Predictions of a model fitted to DFT for possibly hypothetical materials (not calculations):

formula; symmetry; system; functional; remark; result
PtScSn₂; P4̄m2, #115; -; ML-DFT (r2SCAN); -; Im ε_inter at ħω = 0.5 eV 43.9
glassy ZrO₂-TiO₂-TeO₂-Nb₂O₅ (27.8 mol% TiO₂, 25.7 mol% TeO₂ and 7 mol% Nb₂O₅, balance ZrO₂); -; -; ML-r2SCAN+rVV10; a learned potential made the glass; cation coordination number (mean) 5.53
AgLi₂S₆V₃; C2/m, #12; -; ML-DFT (r2SCAN); -; vibrational energy at 0 K 41.6 meV atom⁻¹
Al₅Be₆CsLi₂O₁₅; C2, #5; -; ML-DFT (r2SCAN); -; transverse speed of sound 4.60 km s⁻¹
Zn4TeS3; P-43m; Te on Zn's site; ML-hybrid DFT (HSE06); further charges may be stable; (0/+) level's depth below the conduction band minimum 1.60 eV
ILiO₆Pb₂; C2/m, #12; -; ML-r2SCAN and HSE06; -; R (below E_g) 0.131
CoMg₂Ru₂; P4/mbm, #127; -; ML-DFT (r2SCAN); -; average acoustic velocity 3.25 km s⁻¹
Al₃Be₂Li₃S₁₀Zn₂; Fmmm, #69; -; ML-DFT (r2SCAN); -; average acoustic velocity 3.91 km s⁻¹